Properties predicted by machine learning (not simulated directly):

amorphous Sr64W22Zr7In7 oxide was studied in ML-r²SCAN+rVV10 (remark: a learned potential made the glass), where its modulus of elasticity equals 55 GPa.